Estimates, from a fitted model

For each compound: ML-estimated total thermal conductivity [W/(cm K)]; ML-estimated melting point [K]; ML-estimated Debye temperature Θ_D [K]; ML-estimated atomic volume [Å³ per atom]; ML-estimated enthalpy of formation ΔH_f [eV/atom]
As3Ru (Im-3) 0.097 1400 379 18.09 -0.35
SrTi0.45Zr0.55O3 0.0473 2600 523 12.92 -3.56
PtS6Ta2 0.149 1600 236 19.25 -0.92
orthorhombic Fe0.05Mg0.95SiN2Yb0.02O0.03 (Pna2_1) 0.150 2100 842 10.78 -1.41
monoclinic GaK3O3 (C2/m) 0.0199 1200 313 18.07 -1.91
GeNi2S3 0.093 1000 350 16.01 -0.46
SmN0.15B1.85IO4 0.0236 1400 305 15.85 -2.72
KSrF3 (Pm-3m) 0.0304 1400 336 19.03 -3.68
Rb3Se4V 0.0073 990 141 34.4 -1.16
Al0.94Zn0.06 1.17 840 442 16.91 -0.04
In2PbSe4 (Pnma) 0.0063 1100 191 25.9 -0.59
cubic CeIr4Sb12 (Im-3) 0.0356 1500 256 23.9 -0.48
yttrium(III) selenide 0.0259 1900 246 27.8 -2.14
LaO3Tb 0.0217 2500 399 15.37 -3.81
tetragonal In2S4Sb (P4/nnc) 0.0106 1100 201 25.1 -0.57
CaO3Pd 0.063 1600 491 11.24 -1.70